Machine-learning estimates for real and hypothetical materials.

1. amorphous C32H39Co29 at 2.374 g/cm³: ML-r2SCAN+rVV10 (remark: a learned potential made the glass) formation energy per atom 0.34 eV atom⁻¹
2. amorphous CuLaNi alloy (atomic ratio Cu:La:Ni = 59:28:13): ML-r²SCAN (remark: a learned potential made the glass) formation energy per atom -0.12 eV atom⁻¹
3. a-Hf₁₉.₉Zr₈.₅Sr₅.₂Mg₃.₃O₅₉.₄N₃.₈: ML-r2SCAN+rVV10 (remark: a learned potential made the glass) formation energy per atom -3.49 eV atom⁻¹
4. a-Bi₂₃.₃Al₁₀.₁Si₅.₄O₆₁.₁: ML-r2SCAN+rVV10 (remark: a learned potential made the glass) formation energy per atom -2.06 eV atom⁻¹
5. a-Al₃₆.₁Zn₄.₉O₅₉: ML-r2SCAN+rVV10 (remark: a learned potential made the glass) formation energy per atom -3.06 eV atom⁻¹
6. amorphous Mg59Ga32Ge9 oxide: ML-r2SCAN+rVV10 (remark: a learned potential made the glass) formation energy per atom -2.45 eV atom⁻¹
7. amorphous Al66Y29W5 oxide: ML-r2SCAN+rVV10 (remark: a learned potential made the glass) formation energy per atom -3.36 eV atom⁻¹
8. a-Ga₂₃.₁In₉.₂Zn₄.₈Ta₂.₈O₆₀.₂: ML-r2SCAN+rVV10 (remark: a learned potential made the glass) formation energy per atom -2.01 eV atom⁻¹
9. a-SiTeSe (atomic ratio Si:Te:Se = 47:22:31): ML-r2SCAN+rVV10 (remark: a learned potential made the glass) formation energy per atom -0.13 eV atom⁻¹
10. amorphous Si56Y29Zr15 oxide: ML-r2SCAN+rVV10 (remark: a learned potential made the glass) formation energy per atom -3.32 eV atom⁻¹
11. a-Hf₁₈.₃Si₉Zr₆O₆₆.₇: ML-r2SCAN+rVV10 (remark: a learned potential made the glass) formation energy per atom -3.49 eV atom⁻¹
12. amorphous Mo81B9Zr10: ML-r²SCAN (remark: a learned potential made the glass) formation energy per atom 0.20 eV atom⁻¹
13. a-BN (atomic ratio B:N = 74:26, density 2.101 g/cm³): ML-r2SCAN+rVV10 (remark: a learned potential made the glass) formation energy per atom -0.28 eV atom⁻¹
14. a-GeSbSeS (atomic ratio Ge:Sb:Se:S = 37:5:24:34): ML-r2SCAN+rVV10 (remark: a learned potential made the glass) formation energy per atom -0.19 eV atom⁻¹
15. amorphous Si67N23Ti10 at 2.655 g/cm³: ML-r2SCAN+rVV10 (remark: a learned potential made the glass) formation energy per atom -0.35 eV atom⁻¹
16. amorphous NiCoBP alloy (atomic ratio Ni:Co:B:P = 91:3:2:4): ML-r²SCAN (remark: a learned potential made the glass) formation energy per atom 0.06 eV atom⁻¹
17. a-Ba₃₃.₃La₁₁.₁Zr₁.₉O₅₃.₇: ML-r2SCAN+rVV10 (remark: a learned potential made the glass) formation energy per atom -3.07 eV atom⁻¹
18. a-Ta₁₉Zr₁₁.₂O₆₉.₈: ML-r2SCAN+rVV10 (remark: a learned potential made the glass) formation energy per atom -3.25 eV atom⁻¹
19. amorphous As51La28B21 oxide: ML-r2SCAN+rVV10 (remark: a learned potential made the glass) formation energy per atom -2.41 eV atom⁻¹
20. a-SiCNO (atomic ratio Si:C:N:O = 83:6:5:6, density 2.382 g/cm³): ML-r2SCAN+rVV10 (remark: a learned potential made the glass) formation energy per atom -0.08 eV atom⁻¹
21. amorphous Y60Zr25La15 oxide: ML-r2SCAN+rVV10 (remark: a learned potential made the glass) formation energy per atom -3.77 eV atom⁻¹
22. a-InSbSe (atomic ratio In:Sb:Se = 4:27:69): ML-r2SCAN+rVV10 (remark: a learned potential made the glass) formation energy per atom -0.15 eV atom⁻¹
23. a-(HfO2)0.81(Na2O)0.125(La2O3)0.065: ML-r2SCAN+rVV10 (remark: a learned potential made the glass) formation energy per atom -3.56 eV atom⁻¹
24. amorphous Ge63B25Sr12 oxide: ML-r2SCAN+rVV10 (remark: a learned potential made the glass) formation energy per atom -2.08 eV atom⁻¹
25. a-GeSbSeS (atomic ratio Ge:Sb:Se:S = 27:5:45:23): ML-r2SCAN+rVV10 (remark: a learned potential made the glass) formation energy per atom -0.21 eV atom⁻¹
26. a-AsTeSe (atomic ratio As:Te:Se = 62:10:28): ML-r2SCAN+rVV10 (remark: a learned potential made the glass) formation energy per atom 0.06 eV atom⁻¹
27. amorphous HfC alloy (atomic ratio Hf:C = 85:15, density 2.537 g/cm³): ML-r2SCAN+rVV10 (remark: a learned potential made the glass) formation energy per atom 0.05 eV atom⁻¹
28. amorphous Sb47As7Ge10Se36: ML-r2SCAN+rVV10 (remark: a learned potential made the glass) formation energy per atom -0.04 eV atom⁻¹
29. amorphous NiCrSiP alloy (atomic ratio Ni:Cr:Si:P = 65:15:6:14): ML-r²SCAN (remark: a learned potential made the glass) formation energy per atom -0.21 eV atom⁻¹
30. a-Hf₂₂.₁Zr₁₄.₈O₄₁.₆N₂₁.₅: ML-r2SCAN+rVV10 (remark: a learned potential made the glass) formation energy per atom -2.98 eV atom⁻¹
31. a-MgSiTeSe (atomic ratio Mg:Si:Te:Se = 28:18:25:29): ML-r2SCAN+rVV10 (remark: a learned potential made the glass) formation energy per atom -0.65 eV atom⁻¹
32. a-Nb₂₀.₆La₆.₃B₄.₈O₆₈.₃: ML-r2SCAN+rVV10 (remark: a learned potential made the glass) formation energy per atom -3.01 eV atom⁻¹